ML estimates for possibly hypothetical materials.

We ran ML-r2SCAN+rVV10 on a (20-21)-oriented HfBeSi surface (space group P6<sub>3</sub>/mmc) and found that its work function is 4.36 eV.

When a (110)-oriented YHf<sub>5</sub>As<sub>4</sub> surface (space group P4mm) is calculated with ML-DFT (r2SCAN), the work function is 3.59 eV.